Machine-learning estimates for materials that may not exist.

We ran ML-r²SCAN+rVV10 on La4InSn2Se (space group P2/m) and found that its Debye temperature is 205 K. When NbV3Cu2Ge2 (space group P21/m, no. 11) is calculated with ML-r²SCAN, the Debye temperature is 434 K. We ran ML-r²SCAN on Hf2V3Ir8Pt12 (space group I4/mmm) and found that its Debye temperature is 358 K. We ran ML-r²SCAN on BaCuIn2Ge (space group I4mm, no. 107) and found that its Debye temperature is 252 K. We ran ML-r²SCAN on Ti8TaTl2 (space group C2/m, no. 12) and found that its Debye temperature is 310 K. We ran ML-r²SCAN on Nd5Pt4AuAl15 (space group I4mm, no. 107) and found that its Debye temperature is 334 K. We ran ML-r²SCAN on La6PdCd (space group I4/mmm, no. 139) and found that its Debye temperature is 162 K. When BaHf2MgAg4F16 (space group P21, no. 4) is calculated with ML-r²SCAN, the Debye temperature is 229 K. When MgB4S7 (space group Pmn21) is calculated with ML-r²SCAN, the Debye temperature is 592 K. We ran ML-r²SCAN on Nb5Se2S2 (space group C2/m, no. 12) and found that its Debye temperature is 380 K. When Ba6Ca6CoNiSb2 (space group P-62m, no. 189) is calculated with ML-r²SCAN, the Debye temperature is 178 K. We ran ML-r²SCAN+U on FeCr2Ti3(BiO4)6 (space group P1, no. 1) and found that its Debye temperature is 388 K. When Th4Co8Ga3Ge (space group R-3m) is calculated with ML-r²SCAN, the Debye temperature is 263 K. We ran ML-r²SCAN on VMo5Al2 (space group P-4m2, no. 115) and found that its Debye temperature is 530 K. We ran ML-r²SCAN on MoNi6Au (space group P4/mmm) and found that its Debye temperature is 418 K. We ran ML-r²SCAN on Y2Rh (space group Fm-3m, no. 225) and found that its Debye temperature is 185 K. We ran ML-r²SCAN on ScPtCuZn (space group F-43m, no. 216) and found that its Debye temperature is 236 K. We ran ML-r²SCAN on La8Zn3NiIr2Pd (space group P-62m, no. 189) and found that its Debye temperature is 163 K. We ran ML-r²SCAN on LiReSi4Ir4 (space group I4/mmm) and found that its Debye temperature is 394 K. We ran ML-r²SCAN+rVV10 on BaLaPdSe3 (space group Cmcm, no. 63) and found that its Debye temperature is 179 K. When PbWO4 (space group I41/a, no. 88) is calculated with ML-r²SCAN, the Debye temperature is 240 K. We ran ML-r²SCAN on Ca3Zn6InMo3N13 (space group C2, no. 5) and found that its Debye temperature is 433 K. We ran ML-r²SCAN+U on Ba2Mg9O13 (space group C2/m) and found that its Debye temperature is 609 K. When CrPtAlC (space group P-3m1, no. 164) is calculated with ML-r²SCAN, the Debye temperature is 449 K. When BaPt4N (space group P6/mmm, no. 191) is calculated with ML-r²SCAN, the Debye temperature is 236 K. We ran ML-r²SCAN on RaMg3Re4Bi4O24 (space group Cm, no. 8) and found that its Debye temperature is 268 K. When Ti9As8Rh3Se (space group C2/m, no. 12) is calculated with ML-r²SCAN, the Debye temperature is 420 K. When AgScAl4S8 (space group P-42m, no. 111) is calculated with ML-r²SCAN, the Debye temperature is 334 K. We ran ML-r²SCAN on KTh2(AsO4)3 (space group C2/c) and found that its Debye temperature is 366 K. When KC3ON3 (space group P21/c, no. 14) is calculated with ML-r²SCAN, the Debye temperature is 251 K. We ran ML-r²SCAN+rVV10 on C9H10N2S2 (space group P-1, no. 2) and found that its Debye temperature is 294 K. We ran ML-r²SCAN on ScY2 (space group C2/c, no. 15) and found that its Debye temperature is 285 K.